# Surrogate-model predictions for known or invented materials (not first-principles results)

ML-DFT-HSE06 run on BaHfN2 (P4/nmm), Ti on Hf's site (remark: further charges may be stable) finished: transition level above valence band (+1/0) = 0.0 eV
ML-r2SCAN+rVV10 with HSE06 band edges run on K₂LiAlAs₂ (Cmce), substitutional carbon impurity at the arsenic site (CAs) (remark: further charges may be stable) finished: transition level above valence band (+1/0) = 0.1 eV
ML-DFT-r2SCAN run on CdSnF6 (Pn-3), (100) surface, from the bulk band edges finished: ionization potential = 10.8 eV
ML-r2SCAN+rVV10 run on Sb (0001) bonded to Ti₂N (111) (remark: this method failed a lab check) finished: work of separation = 1.3 J/m²
ML-r2SCAN+rVV10 on a learned potential's paths run on GeSe₂ (I4̄2d), vacancy-mediated germanium self-diffusion, ion charge: 1, path: the easiest finished: migration barrier = 0.9 eV
an ML model of a dielectric-dependent hybrid + SOC run on LaScO₃/AgNbO₃ heterojunction, pseudomorphic on SrTiO₃(001) (remark: this method failed a lab check) finished: hole barrier from the first layer into the second = -0.8 eV
ML-HSE06 + SOC run on Ge₀.₉₆₈₇₅Sn₀.₀₃₁₂₅/Sn₀.₂₈₁₂₅Ge₀.₇₁₈₇₅ heterojunction, pseudomorphic on Al₀.₃₁₂₅Ga₀.₆₈₇₅P(001) (remark: this method failed a lab check) finished: electron barrier from the first layer into the second = -0.3 eV
ML-DFT-r2SCAN run on SnTi₂O₆ (C2/c) finished: hole mass = 2.7 m_e
ML-r2SCAN+rVV10 run on amorphous Zr71Hf12Y11Si6 oxynitride with 21% N (remark: a learned potential made the glass) finished: density = 5.9 g/cm³
ML-r2SCAN and r2SCAN+rVV10 run on Ba₂SrO₃ (P3̄m1) finished: electronic permittivity = 3.8
ML-r2SCAN+rVV10 run on a-Al₂O₃-Ta₂O₅-ZrO₂ (39.1 mol% Ta₂O₅ and 18.2 mol% ZrO₂, balance Al₂O₃) (remark: a learned potential made the glass) finished: density = 5.9 g/cm³
ML-r2SCAN+rVV10 with HSE06 band edges run on Pnma CaSnO3(100) on P63mc CdS(11-20) finished: valence offset (film less substrate) = -1.5 eV
ML-r2SCAN+rVV10 run on CaDy₂Se₄ (Pnma) finished: shear modulus = 29 GPa
ML-HSE06 + SOC run on GaAs₀.₅₆₂₅P₀.₄₃₇₅/In₀.₁₈₇₅Ga₀.₈₁₂₅P heterojunction, pseudomorphic on GaAs(001) (remark: this method failed a lab check) finished: hole barrier from the first layer into the second = 0.2 eV
ML-DFT-r2SCAN run on film of Co₃La on amorphous HfSiO₄ (remark: a learned potential made the glass; this method failed a lab check) finished: effective work function = 3.7 eV
ML-HSE06 with spin-orbit coupling where it matters, averaged at 300 K, over all directions run on B₂Te₃ (Cmc2₁), carriers: holes finished: mean hole mass in HSE06 = 0.4 mₑ